Estimates from a network trained on simulations.

Mg<sub>2</sub>ZnAs<sub>2</sub> [P3m1, #156] / ML-r2SCAN meta-GGA / effective mass (holes): 0.48 m_0
FeGa2WO6 [P-6m2] / ML-r²SCAN+U / effective mass (holes): 6.6 m_0